| compound | symmetry | method | static dielectric constant |
|---|---|---|---|
| Cu<sub>4</sub>O(MoO<sub>3</sub>)<sub>3</sub> | No. 2 | ML-r2SCAN and HSE06 | 15.7 |
| MoAl<sub>2</sub>OF<sub>7</sub> | No. 44 | ML-DFT-r2SCAN | 5.64 |
| Ba<sub>3</sub>Mg<sub>2</sub>MnHg<sub>3</sub>O<sub>9</sub> | No. 2 | ML-DFT-r2SCAN | 12.6 |
| Re<sub>2</sub>SiO<sub>6</sub> | No. 162 | ML-PBEsol+U | 16.5 |
| Cs<sub>3</sub>GaO<sub>3</sub> | No. 12 | ML-DFT-r2SCAN | 11.1 |
| Sc<sub>3</sub>InO<sub>6</sub> | No. 146 | ML-DFT-r2SCAN | 16.2 |
| AgSc(SBr4)2 | C2/m | ML-DFT-r2SCAN | 8.4 |
| potassium aluminum tetrafluoride | No. 12 | ML-DFT-r2SCAN | 5.56 |
| Ca<sub>2</sub>ZrS<sub>4</sub> | No. 55 | ML-DFT-r2SCAN | 38.7 |
| OsInGa<sub>2</sub> | No. 113 | ML-DFT-HSE06 | 31.1 |
| NbV<sub>3</sub>SnS<sub>8</sub> | No. 60 | ML-r2SCAN+U and PBEsol+U | 27.9 |
| CdBe<sub>2</sub>S<sub>3</sub> | No. 43 | ML-DFT-r2SCAN | 8.5 |
| Ra2CdO2Cl2 | C2/m | ML-HSEsol | 11.6 |
| Rh(SeO<sub>3</sub>)N | No. 62 | ML-DFT-r2SCAN | 8.5 |
| Sr<sub>2</sub>Pd<sub>3</sub>O<sub>8</sub> | No. 12 | ML-DFT-r2SCAN | 10.9 |
| Ca2AcTaO6 | Pc | ML-r2SCANh | 27.1 |